ML-r²SCAN gives W2ZnGe3 in P4mm a reflectance (633 nm) of 49 %. ML-r²SCAN gives hexagonal Al6 Mg6 Pd1 Ru6 Sn2 in P-62m, hexagonal a reflectance (633 nm) of 50 %.